## Mg9Sc20Ag15As6 (C2)
ML-r2SCAN meta-GGA results
C33: 116 GPa

## AlTaCuC (No. 187)
ML-r2SCAN meta-GGA results
C33: 293 GPa

## Hf6Na2Te4P3S2 (No. 107)
ML-r²SCAN+rVV10 results
C33: 87 GPa

## Ga3Ge (No. 115)
ML-r2SCAN meta-GGA results
C33: 106 GPa

## V2Fe2Sn (No. 63)
ML-r2SCAN meta-GGA results
C33: 191 GPa

## SnNiRhSc (No. 119)
ML-r2SCAN meta-GGA results
C33: 212 GPa

## ordered Fe3As0.6P0.4 (No. 8)
ML-r²SCAN+rVV10 results
C33: 231 GPa

## Ru2Hg4Rb3O9 (No. 5)
ML-r2SCAN meta-GGA results
C33: 76 GPa